{"formula": "tetragonal CsNaPdC2", "sg": "P4_12_12, tetragonal", "case": "temperature: 300", "xc": "ML-r2SCAN", "isotopically pure average lattice thermal conductivity at 300 K (r2SCAN, BTE) [W/(m·K)]": 2.85}
{"formula": "rhombohedral K2Sr2Te3", "sg": "R-3m, rhombohedral", "xc": "ML-r²SCAN+rVV10", "isotopically pure average lattice thermal conductivity at 300 K (r2SCAN, BTE) [W/(m·K)]": 2.02}